Learned estimates of DFT results (not calculations):

| Crystal | Functional | Valence band step from the substrate to the film [eV] |
|---|---|---|
| Fm-3m CeO$_2$ (110)/P4$_2$/mnm TiO$_2$ (101) interface | ML-r2SCAN+rVV10 with HSE06 band edges | -0.61 |
| Fm-3m NaI (110)/P4/nmm LaOF (100) interface, coincidence cell 2 | ML-r2SCAN+rVV10 with HSE06 band edges | 1.27 |
| F-43m BN(110) on C2/c BiVO4(010) | ML-r2SCAN+rVV10 with HSE06 band edges | 0.72 |
| F-43m CdSe (110)/P6$_3$/mmc MoSe$_2$ (0001) interface | ML-r2SCAN+rVV10 with HSE06 band edges | -0.68 |
| Fd-3m MgSc$_2$S$_4$ (110)/C2/c Y$_2$SiO$_5$ (10-1) interface | ML-r2SCAN+rVV10 with HSE06 band edges | 1.93 |
| F-43m TiPtGe (110)/Pnma Na$_2$S$_5$ (011) interface | ML-r2SCAN+rVV10 with HSE06 band edges | 0.73 |
| Fm-3m GeTe (100)/P2$_1$/c As$_2$Se$_3$ (010) interface | ML-r2SCAN+rVV10 with HSE06 band edges | 1.40 |
| P-3m1 BaMg2Sb2(0001) on F-43m BeSe(110) | ML-r2SCAN+rVV10 with HSE06 band edges | 1.76 |
| F-43m GaAs (110)/P2$_1$/c Pb$_2$O$_3$ (10-1) interface | ML-r2SCAN+rVV10 with HSE06 band edges | 1.29 |
| F-43m CdS (110)/I-42d CuInSe$_2$ (101) interface, coincidence cell 2 | ML-r2SCAN+rVV10 with HSE06 band edges | -1.06 |
| P6$_3$mc ZnO (0001)A/P3$_2$21 GeO$_2$ (01-11) interface, coincidence cell 3 | ML-r2SCAN+rVV10 with HSE06 band edges | 1.86 |
| P-3m1 MgBe$_2$N$_2$ (10-11)/Cmce KO (111) interface | ML-r2SCAN+rVV10 with HSE06 band edges | 0.19 |